Surrogate-model predictions

{"compound": "ZrSiO4", "space_group": "I41/amd", "system": "Ta migration by the interstitial mechanism, zircon-type, charge +1", "method": "ML-predicted r2SCAN", "kinetic barrier to long-range diffusion [eV]": 0.63}
{"compound": "rutile SnO2", "space_group": "P42/mnm", "system": "complex of substitutional B on the Sn sublattice and interstitial Co", "method": "ML-predicted HSE06", "energy released by the reaction B_Sn(-1) + Co_i(+2) → B_Sn–Co_i(+1) [eV]": 2.12}
{"compound": "monoclinic HfO2", "system": "Ba_Hf-Na_Hf pair", "method": "estimated HSE06", "pair binding energy (Ba_Hf(-2) + Na_Hf(-1) → Ba_Hf–Na_Hf(-3)) [eV]": 1.32}
{"compound": "diamond", "system": "interstitial F next to interstitial N", "method": "surrogate HSE06", "binding energy (positive if they attract) (between neutral defects) [eV]": 4.14}
{"compound": "GaSb-I", "system": "1NN complex of the Ga vacancy with interstitial K", "method": "ML-estimated HSE06", "remark": "shallow levels aren't counted", "ε(-1/-2) referenced to the valence band edge [eV]": 0.09}
{"compound": "rhombohedral LaAlO3", "space_group": "R-3c", "system": "Mg_Al-Ti_Al pair", "method": "ML-predicted HSE06", "remark": "shallow levels aren't counted", "transition level below conduction band (+2/+1) [eV]": 5.22}
{"compound": "ceria (CeO2)", "space_group": "Fm-3m", "system": "interstitial K beside Be substituting for Ce", "method": "surrogate HSE06", "remark": "shallow levels aren't counted", "position of the 0/-1 level above the VBM [eV]": 1.27}
{"compound": "zinc-blende ZnSe", "system": "Si on the Se site paired with a Se vacancy carrying total charge -2", "method": "surrogate r2SCAN", "migration enthalpy [eV]": 2.42}
{"compound": "4H-SiC", "system": "S occupying one Si site with the In-on-Si substitution as its nearest neighbour", "method": "ML-predicted HSE06", "energy gain upon In_Si(-1) + S_Si(0) → In_Si–S_Si(-1) [eV]": 0.31}
{"compound": "InGaAs2", "space_group": "P-4m2", "system": "interstitial Ni diffusion, ordered zinc-blende, charge +2", "method": "ML-predicted r2SCAN", "migration barrier [eV]": 0.53}
{"compound": "zinc-blende GaAs", "system": "W in place of one Ga atom beside Se substituting for As", "method": "estimated HSE06", "binding energy (Fermi level at the conduction band's bottom) [eV]": 0.75}
{"compound": "wurtzite AlN", "space_group": "P63mc", "system": "rhenium in place of one aluminum atom paired with strontium at an aluminum site", "method": "ML-estimated HSE06", "remark": "shallow levels aren't counted", "position of the +1/0 level above the VBM [eV]": 2.65}
{"compound": "CaF2", "space_group": "Fm-3m", "system": "Cu on the Ca site next to substitutional Na on the Ca sublattice", "method": "ML-estimated HSE06", "remark": "shallow levels aren't counted", "0/-1 level, VBM-referenced [eV]": 1.95}
{"compound": "zinc-blende CdTe", "system": "Hf_Cd-La_Cd complex", "method": "ML-estimated HSE06", "binding energy (Fermi level at mid-gap) [eV]": -0.46}
{"compound": "rock-salt MgO", "system": "Ag-on-Mg substitution and the Cl-on-O substitution on neighbouring sites", "method": "ML-predicted HSE06", "binding energy (positive if they attract) (Ag_Mg(-1) + Cl_O(+1) → Ag_Mg–Cl_O(0)) [eV]": 0.94}
{"compound": "Hf0.5Zr0.5O2 in hafnia's polar orthorhombic form, with Hf and Zr in alternate (001) planes", "system": "W on the Hf site beside a Sr atom occupying a Hf site", "method": "surrogate HSE06", "binding energy (positive if they attract) (Fermi level at mid-gap) [eV]": 0.94}
{"compound": "BeO", "space_group": "P63mc", "system": "interstitial Fe diffusion, wurtzite, charge +2", "method": "ML-r2SCAN", "hopping barrier for long-range diffusion [eV]": 1.7}
{"compound": "zinc-blende AlAs", "space_group": "F-43m", "system": "Ga on Al's site next to P on Al's site", "method": "ML-estimated HSE06", "binding energy of the neutral pair [eV]": 0.13}
{"compound": "β-Ga2O3", "space_group": "C2/m", "system": "Al at a site normally held by Ga paired with a single Na atom replacing Ga at nearest-neighbour distance", "method": "ML-predicted HSE06", "remark": "shallow levels aren't counted", "position of the +1/0 level above the VBM [eV]": 0.68}
{"compound": "InP", "system": "C_P–V_P pair carrying total charge 0, zinc-blende", "method": "ML-r2SCAN", "hopping barrier for long-range diffusion [eV]": 2.12}
{"compound": "α-Al2O3", "system": "complex of a Be_Al substitution and C substituting for Al", "method": "ML-predicted HSE06", "binding energy associated with Be_Al(+1) + C_Al(+2) → Be_Al–C_Al(+3) [eV]": 0.58}
{"compound": "germanium", "system": "+2 state of interstitial Ru atoms", "method": "ML-predicted r2SCAN", "migration barrier [eV]": 0.84}
{"compound": "anatase (TiO2)", "system": "nearest-neighbour pair of Sn at a site normally held by Ti and P substituting for Ti", "method": "surrogate HSE06", "stabilization energy of the pair in P_Ti(+1) + Sn_Ti(0) → P_Ti–Sn_Ti(+1) [eV]": 0.14}
{"compound": "diamond cubic elemental silicon", "system": "complex formed by the Cl interstitial and the vanadium interstitial", "method": "surrogate hybrid DFT (HSE06)", "remark": "shallow levels aren't counted", "(2+/+) charge transition level above the VBM [eV]": 0.43}
{"compound": "2H-WSe2", "space_group": "P63/mmc", "system": "K on W's site next to a vacancy of W", "method": "surrogate HSE06", "fixed-charge binding energy for K_W(-1) + v_W(0) → K_W–v_W(-1) [eV]": 3.12}
{"compound": "Cu2O", "system": "interstitially diffusing Ge in the +4 charge state, cuprite", "method": "estimated r2SCAN", "diffusion barrier [eV]": 0.99}
{"compound": "wurtzite GaN", "space_group": "P63mc", "system": "nearest-neighbour pair of an extra Be atom between lattice sites and an extra Mn atom between lattice sites", "method": "ML-predicted HSE06", "Fermi-level-dependent binding energy at the conduction band's bottom [eV]": 0.92}
{"compound": "2H-MoS2", "space_group": "P63/mmc", "system": "nearest-neighbor pair of an extra, interstitial Ni atom and Cl replacing a S atom", "method": "surrogate HSE06", "binding energy (positive if they attract) (Cl_S(+1) + Ni_i(0) → Cl_S–Ni_i(+1)) [eV]": 0.05}
{"compound": "monoclinic ZrO2", "system": "interstitial Cr in the first coordination shell of an interstitial H atom", "method": "ML-estimated HSE06", "binding energy (positive if they attract) (Cr_i(0) + H_i(+1) → Cr_i–H_i(+1)) [eV]": 0.47}
{"compound": "Si2N2O", "space_group": "Cmc21", "system": "single Y atom replacing Si and a vacant N site side by side", "method": "ML-predicted HSE06", "remark": "shallow levels aren't counted", "transition level above valence band (-1/-2) [eV]": 4.84}
{"compound": "SiO2", "space_group": "P3221", "system": "diffusing Cu interstitials in charge state +2, α-quartz", "method": "ML-r2SCAN", "rate-limiting migration barrier [eV]": 0.12}
{"compound": "zinc-blende BAs", "system": "Li on B's site next to Mg on B's site", "method": "surrogate HSE06", "pair binding energy for a Fermi level at the conduction band's bottom [eV]": -0.86}